ML-r2SCAN predicts that hexagonal TiMn (space group P6/mmm, no. 191) has a bulk modulus of 91 GPa.

ML-r2SCAN gives orthorhombic MoYLa3 (space group Cmcm, no. 63) a bulk modulus of 35 GPa.

ML-r2SCAN gives WMnCoIr (space group Pmmm) a bulk modulus of 236 GPa.

ML-r2SCAN predicts that cubic AuPdCa2 (space group Fm-3m, no. 225) has a bulk modulus of 59 GPa.

ML-r2SCAN predicts that tetragonal FeZr4P (space group P4/nbm, no. 125) has a bulk modulus of 118 GPa.

ML-r2SCAN+rVV10 predicts that cubic Pd3Cu2Ga2Al3Li6 (space group F-43m, no. 216) has a bulk modulus of 90 GPa.

ML-r2SCAN predicts that Sc7HfCu16Al8 (space group Fm-3m) has a bulk modulus of 120 GPa.

ML-r2SCAN predicts that MgWRh6 (space group P4/mmm) has a bulk modulus of 243 GPa.

ML-r2SCAN gives Ba3GaTiN4 (space group P21/c) a bulk modulus of 68 GPa.

ML-r2SCAN predicts that orthorhombic LuRbCs2H6 (space group Fmm2, no. 42) has a bulk modulus of 14 GPa.

ML-r2SCAN predicts that rhombohedral Bi7Ti16C8S (space group R-3m, no. 166) has a bulk modulus of 105 GPa.

ML-PBEsol gives orthorhombic NiZr3O (space group Cmcm, no. 63) a bulk modulus of 165 GPa.

ML-r2SCAN gives hexagonal ScCu3 (space group P6_3/mmc, no. 194) a bulk modulus of 121 GPa.

ML-r2SCAN predicts that monoclinic Ir6Sn3Al6Ti2 (space group Cm, no. 8) has a bulk modulus of 164 GPa.

ML-r2SCAN gives cubic AlBiRa2O6 (space group Fm-3m, no. 225) a bulk modulus of 137 GPa.

ML-PBEsol predicts that tetragonal NiCeSi3 (space group I4mm, no. 107) has a bulk modulus of 127 GPa.